Estimates, from a fitted model

ML-estimated band gap (YSbSe2O): 0.89 electron volts